# ML estimates for known or invented materials

We ran ML-r2SCAN+rVV10 with HSE06 band edges on a F-for-Se substitution (F<sub>Se</sub>) in hexagonal Cs<sub>2</sub>Se<sub>2</sub> [#189] (remark: further charges may be stable) and found that its (1+/0) charge transition level above the VBM is 0.55 eV.